Surrogate-model predictions

Task: estimate the surrogate HSE06 result for Ag in place of one Al atom next to a N atom occupying an O site in θ-Al2O3.
Answer: energy released by the reaction Ag_Al(0) + N_O(+1) → Ag_Al–N_O(+1) 2.34 eV

Task: estimate the surrogate r2SCAN result for Fe on the Si site paired with a Si vacancy [0] in 3C-SiC.
Answer: migration enthalpy 4.93 eV